Estimated by a model fitted to DFT

We ran ML-predicted r²SCAN+rVV10 on the Pb(110)/Mo$_3$Te$_4$(11-20) interface and found that its ideal work of separation is 0.99 J/m².
We ran ML-predicted r²SCAN+rVV10 on Pm-3m MgPd(100) on P6222 NbGe2(0001) and found that its ideal work of separation is 3.03 J/m².